At the ML model of the study of adsorption in HSE06+D4 (starting from r2SCAN's structures) level, the Sm₂PbSe₄(211) surface (space group I-42d) shows an energy of adsorption of sulfur from D4-corrected HSE06 of -0.29 eV.
According to ML-BEEF-vdW, on RPBE's structures, the Sn₃Ni₁₂MgSe₁₆(12-32) surface (space group R3m) has an adsorption energy ΔE_H calculated with the BEEF-vdW functional of 0.05 eV.
According to an ML model of the study of adsorption in HSE06+D4 (starting from r2SCAN's structures), the (20-1) surface of Pt3Zn8 (space group C2/m) has a HSE06-D4 adsorption energy of CO of -1.10 eV.
According to an ML model of the study of adsorption in HSE06 (starting from r2SCAN's structures), the (11-20) surface of C4H14B5NO11 (space group R-3) has a ΔE_ads(H₂O) at the HSE06 level of -0.67 eV.
According to an ML model of the study of adsorption in HSE06 (starting from r2SCAN+rVV10's structures), the Pt₂Tb₄C₃(001) surface (space group P2/m) has an E_ads(H) from HSE06 of -0.82 eV.
At the ML model of the study of adsorption in HSE06+D4 (starting from r2SCAN's structures) level, the SnCu₂Li(10-10) surface (space group P6₃/mmc) shows an energy of adsorption of oxygen from D4-corrected HSE06 of 0.07 eV.
According to ML-DFT (r2SCAN), the (0001) surface of Ge18Rh14IrPd11 (space group R-3m) has a H adsorption energy (r2SCAN) of -0.23 eV.
At the ML-DFT (r2SCAN) level, the Cu₂Ti(20-21) surface (space group P6/mmm) shows a ΔE_H₂O* (r2SCAN) of -0.87 eV.